All values below are estimates from a machine-learned model of what the named method would give, not calculations or measurements. Some random noise has been added.

As for a single O interstitial at the interface that SiGe (001) forms with Y (hcp) (remark: an idealized interface), the energy of segregation (dopant at the optimal interface site minus dopant in the semiconductor) with estimated DFT-r2SCAN comes out at -3.8 eV.
Based on estimated DFT-r2SCAN, the segregation energy per atom (most stable interface position minus a position inside the semiconductor) for an interstitial Cu atom at an interface site in the a-HfO1.22N0.52/SiGe (001) stack (remark: an idealized interface; a learned potential made the glass) is estimated at -1.0 eV.
Estimated binding energy (positive if they attract) (between neutral defects) for C on Ge's site next to interstitial Cl in diamond-cubic Ge (Fd-3m) (estimated DFT-HSE06): 0.21 eV.
The table lists the estimated r2SCAN+rVV10 relaxed separation energy per unit area for RuAl (110)/In2O3 (110) (bixbyite type) with 2.8 atoms/nm² of Ti between film and substrate (remark: this method failed a lab check: a work of adhesion's change between two substrates) as 2.8 J/m2.
With exchange and correlation described by estimated DFT-HSE06, the binding energy (positive if they attract) (between neutral defects) for a pair made of substitutional N and a Mo interstitial defect in germanium (Ge) is 2.8 eV.
